formula, method, remark, electron barrier [eV]
AuAl2/SiGe(100), ML-r²SCAN with HSE06 band edges, this method failed a lab check, 0.82
Nb3Au2/α-Ga2O3(0001), ML-r²SCAN with HSE06 band edges, this method failed a lab check, 0.41
PdTe2 on 6H-SiC(000-1), ML-r²SCAN with HSE06 band edges, this method failed a lab check, 1.30
ZrOs2/Ge(100), ML-r²SCAN with HSE06 band edges, this method failed a lab check, 0.42
Ir2Si/AlAs(001), ML-r²SCAN with HSE06 band edges, this method failed a lab check, 0.93
V3Sn on Si(111), ML-r²SCAN with HSE06 band edges, this method failed a lab check, 0.35
AuPb2/AlN(10-10), ML-r²SCAN with HSE06 band edges, this method failed a lab check, 2.88
NbRh3 on CdS(0001), ML-r²SCAN with HSE06 band edges, this method failed a lab check, 0.03
Ti2Pd3/ZnO(000-1), ML-r²SCAN with HSE06 band edges, this method failed a lab check, 0.20
TiNi2Ga/β-Ga2O3(001), ML-r²SCAN with HSE06 band edges, this method failed a lab check, 0.12
IrGa/InGaAs2(001), ML-r²SCAN with HSE06 band edges, this method failed a lab check, -0.05
Pt3Sn/GaAs(100), ML-r²SCAN with HSE06 band edges, this method failed a lab check, 0.68
ScNi2/AlN(10-10), ML-r²SCAN with HSE06 band edges, this method failed a lab check, 2.82
Pb on O-terminated diamond(111), ML-r²SCAN with HSE06 band edges, this method failed a lab check, 4.15
CaSn3/CdTe(110), ML-r²SCAN with HSE06 band edges, this method failed a lab check, -0.06
ScGe on InAlAs2(001), ML-r²SCAN with HSE06 band edges, this method failed a lab check, 0.31
PdSn4/AlGaN2(000-1), ML-r²SCAN with HSE06 band edges, this method failed a lab check, 2.24
Zr2Rh/GaN(000-1), ML-r²SCAN with HSE06 band edges, this method failed a lab check, 0.70
ZrNi/H-terminated diamond(111), ML-r²SCAN with HSE06 band edges, this method failed a lab check, 4.06
LaSn3/c-BN(001), ML-r²SCAN with HSE06 band edges, this method failed a lab check, 3.72
Nb3Sn on GaP(110), ML-r²SCAN with HSE06 band edges, this method failed a lab check, 1.16
ScGa2/GaAs(100), ML-r²SCAN with HSE06 band edges, this method failed a lab check, 0.40
ZrGe/GaAs(110), ML-r²SCAN with HSE06 band edges, this method failed a lab check, 0.53
VSn2/AlGaN2(10-10), ML-r²SCAN with HSE06 band edges, this method failed a lab check, 1.68
GdSi2/β-Ga2O3(100), ML-r²SCAN with HSE06 band edges, this method failed a lab check; 4f levels left out, 0.15
Nb2AlC/Ge(111), ML-r²SCAN with HSE06 band edges, this method failed a lab check, 0.48
TaIr on AlGaN2(0001), ML-r²SCAN with HSE06 band edges, this method failed a lab check, 1.75
CoSn2/CdSe(0001), ML-r²SCAN with HSE06 band edges, this method failed a lab check, -0.11
OsO2/AlSb(001), ML-r²SCAN with HSE06 band edges, this method failed a lab check, 1.20
Mo2S3/3C-SiC(100), ML-r²SCAN with HSE06 band edges, this method failed a lab check, 0.21
PtSb on Si(110), ML-r²SCAN with HSE06 band edges, this method failed a lab check, 0.72
Sr5Si3/InAlAs2(110), ML-r²SCAN with HSE06 band edges, this method failed a lab check, 0.47